Surrogate-model predictions

Within estimated HSE06, migration of the In interstitial in ZrO₂ in P4₂/nmc (tetragonal, q=+1) is found to have a migration barrier of 1.43 eV.
Re migration by the interstitial mechanism in SiC in F-43m (3C, charge +3) was studied in surrogate HSE06, where its migration barrier equals 2.62 eV.